* Hf1 Nb4 O15 Sr3 (P4bm): ML-r2SCAN+rVV10 estimated smallest direct band-gap energy Eg,dir 2.81 eV
* Ga1 O2 Rb1 (Pbca): ML-r²SCAN estimated smallest direct band-gap energy Eg,dir 3.80 eV
* Hf1 Mg1 O6 Te1 (Pnma): ML-HSE estimated smallest direct band-gap energy Eg,dir 4.76 eV
* H14 N12 O2 P4 (P63/mmc): ML-HSE estimated smallest direct band-gap energy Eg,dir 5.49 eV
* Co1 Cs4 O4 (I-42m): ML-r2SCAN+U+rVV10 estimated smallest direct band-gap energy Eg,dir 2.07 eV
* Mg1 O3 Sr1 (C2/c): ML-rev-vdW-DF2 estimated smallest direct band-gap energy Eg,dir 3.42 eV
* Ag1 Cl4 Li1 Rb2 (P4mm): ML-HSE estimated smallest direct band-gap energy Eg,dir 4.59 eV
* Ba3 Ca2 Ge2 N6 (C2/m): ML-HSE estimated smallest direct band-gap energy Eg,dir 2.76 eV
* C4H4N4O (Aem2): ML-r2SCAN+rVV10 estimated smallest direct band-gap energy Eg,dir 3.86 eV
* Ge1 Rb2 Te4 (Pnma): ML-HSE estimated smallest direct band-gap energy Eg,dir 1.18 eV
* Cr3 In2 O12 (P-1): ML-HSE estimated smallest direct band-gap energy Eg,dir 3.75 eV
* C17H13ClO4Ti (P21): ML-HSE estimated smallest direct band-gap energy Eg,dir 3.57 eV